ScMo7Pd12Rh3 (space group Cmmm) by ML-r2SCAN => vl 5.62 km/s
TbAl15Cu5Ru2 (space group P6/mmm) by ML-r2SCAN => vl 6.52 km/s
NiPdGa2 (space group P4/mmm) by ML-r2SCAN => vl 4.80 km/s
MgWSn (space group P4/nmm) by ML-r2SCAN => vl 4.02 km/s
BaLa3Zr24Al8 (space group Pnma) by ML-r2SCAN => vl 4.80 km/s
Zr5MnZn2 (space group I4/mcm) by ML-r2SCAN => vl 4.55 km/s
Nb3Ru3Ge2In (space group P31m) by ML-r2SCAN => vl 5.72 km/s
ScHfIn2 (space group P4/mmm) by ML-r2SCAN => vl 4.29 km/s
Ni4SiGe3 (space group Cm) by ML-r2SCAN => vl 5.74 km/s
MgTi3Sb2P2 (space group P3m1) by ML-r2SCAN => vl 5.66 km/s
CaLaNi4Ge4 (space group P4/mmm) by ML-r2SCAN => vl 4.90 km/s
CeSn2 (space group P63/mmc) by ML-r2SCAN => vl 3.63 km/s